Approximate values: calculated results with some random noise added.

The approximate HSE functional places the migration barrier (along [1 0 1]) for interstitial tantalum diffusion in monoclinic O2Zr (charge state +2, unpaired electrons: 1) at about 3.0 eV.
Checked the approximate r²SCAN binding energy (positive if they attract) (v_O(0) + v_O(+2) → v_O–v_O(+2)) for a vacancy of O next to a vacancy of O in θ-Al2O3 (C2/m) and got 0.36 eV.
Our approximate r²SCAN estimate of the energy relative to the main interface site (in place of Si, in the sixth atomic layer of Si0.25Ge0.75) for the Ge/Si0.25Ge0.75(001) heterojunction with an interfacial Ge or Si atom replaced by Pb (1.59×10¹⁴ cm⁻²) (remark: the alloy is an ordered stand-in) is about 0.01 eV.
With approximate HSE, the segregation energy (from the interior of Si) for the Ge/Si(001) heterostructure with an interfacial Ge or Si atom replaced by Sb (1.69×10¹⁴ cm⁻²) is 0.06 eV.
The free energy of segregation to grain boundaries for Ni with N in solid solution (650 K), according to approximate r²SCAN, is -0.57 eV.
For single-layer BiOI supported on TaN(100), we find the approximate r²SCAN+rVV10 unrelaxed work of separation to be about 1.08 J/m².
Approximate r²SCAN transition level above valence band (-2/-3) for B on N's site next to a vacancy of N in h-BN (P63/mmc) (remark: B_N–v_N(-2) has rearranged away from the named sites; B_N–v_N(-3) has rearranged away from the named sites; B_N–v_N(-3) may not be converged; at or just beyond a band edge in HSE06): 5.3 eV.
We consider interstitial helium diffusion in hexagonal BN (charge state 0), for which the approximate r²SCAN migration barrier (within the (0 0 1) plane) is 0.12 eV.
The approximate r²SCAN result for the solute-vacancy binding energy (positive if they attract) of V_W-mediated Ti_W diffusion in bcc W is -0.01 eV.
For Lu on Hf's site next to Lu on Hf's site in monoclinic HfO2 (P21/c), the approximate r²SCAN metastable transition level above valence band (-1/-2) is -0.09 eV.
At the approximate HSE level, the transition level above valence band (+1/0) for the Ca_Al-Zn_Al associate in alpha-Al2O3 (remark: the host may rearrange around Ca_Al–Zn_Al(+1)) is 0.7 eV.
In approximate r²SCAN, the lowest energy found relative to the nearest pair (charge +1, 4.56 Å apart) associated with the N_O-V_O associate in rhombohedral perovskite AlLaO3 is 0.3 eV.
The approximate r²SCAN+rVV10 with HSE06 band edges functional places the hole barrier for cubic Pt(111)/monoclinic ZnWO4(010) (remark: this method failed a lab check: a barrier's change between two metals on one substrate) at about 3.49 eV.
Result for Ru2Si on Si(111), with segregated Pt (remark: this method failed its lab check), approximate r²SCAN with HSE06 band edges level, electron barrier: 0.94 eV.
The segregation energy per defect obtained with approximate r²SCAN (Ansatz, on a learned potential's structure, coarse mesh) for a Σ3 (110) twist boundary in molybdenum with sulfur replacing the host atom at the compressed site is about -1.01 eV.
When orthorhombic W2C(101)/monoclinic Y2SiO5(10-1) (remark: this method failed a lab check: a barrier's change between two metals on one substrate) is treated with approximate r²SCAN+rVV10 with HSE06 band edges, the electron barrier is 2.3 eV.
Within approximate HSE, the binding energy (positive if they attract) (between neutral defects) for the Ga_In-Hf_In associate in cubic In2O3 comes to about 0.37 eV.
